Machine-learning estimates for real and hypothetical materials (not first-principles results)

monoclinic MnTa₂Se₆ (#12) was studied in ML-r²SCAN+rVV10, where its predicted energy gap equals 0.0 eV. Within ML-r²SCAN+rVV10 with HSE06 band edges, P63/mmc C(0001) on R3m RbIO3(11-20) (remark: this method failed a lab check) is found to have a Schottky barrier height for electrons of 1.3 eV. A (201̄)-oriented surface of triclinic Tl₆(BN₄)(BN₃) (#2) was studied in ML-r2SCAN, where its surface energy γ equals 0.3 J/m2. Within ML-r2SCAN, tetragonal Tl₄Pa₅O₁₅ (#99) is found to have an E_form of -3.0 eV atom⁻¹. Within ML-r2SCAN, orthorhombic YF₃ (#62) is found to have an effective mass of electrons of 4 m_e. Within ML-r2SCAN, an amorphous SiO₂/HfO₂ stack with an oxide layer whose cations are 75% lithium and 25% niobium (remark: a learned potential made the glass; this method failed a lab check; the HfO2 is largely crystalline) is found to have a Vth change of -0.80 V. Within ML-r²SCAN+rVV10 with HSE06 band edges, Fd-3m MgCu2(110) on I4/mmm RbAgO(110) (remark: this method failed a lab check) is found to have a Schottky barrier height for electrons of 0.3 eV. Within an ML model of a learned potential, amorphous Si80Al20 oxynitride with 18% N is found to have a ρ_mass of 2.5 g/cm3. a (001)-oriented orthorhombic perovskite YInO₃ surface (from the bulk band edges) was studied in ML-r2SCAN, where its VBM depth below vacuum equals 5.8 eV. Within ML-RPBE, a (201)-oriented monoclinic Hf₂GeO₂ surface (#12) is found to have a RPBE ΔE_ads(*Cl) of -1.8 eV. A dilute Co dopant in rhombohedral Ga (#166) was studied in ML-r²SCAN+rVV10, where its ΔH_sol (elemental solute reference) equals 0.6 eV. monoclinic BiAsZn₃ (#11) was studied in ML-HSE06, where its predicted energy gap equals 0.0 eV. Within ML-r²SCAN+rVV10, a (112̄2)-oriented hexagonal La₅P₃ surface (#193) is found to have a work function of 2.8 eV. The interchange of one N atom and one V atom in hexagonal VN (#187) (charge: 0) was studied in ML-r2SCAN, where its energy required to interchange two atoms on nearby lattice sites equals 14.9 eV. Within ML-r2SCAN, an amorphous SiO₂/HfO₂ stack with an oxide layer whose cations are 75% tin and 25% carbon (remark: a learned potential made the glass; this method failed a lab check; the HfO2 is largely crystalline) is found to have a Vth change of -0.08 V. the CaZr₀.₇₅Hf₀.₂₅O₃/strontium stannate heterojunction grown on SrTiO₃(001) was studied in an ML model of a dielectric-dependent hybrid + SOC (remark: this method failed a lab check), where its valence band offset of the first layer with respect to the second layer equals 0.4 eV.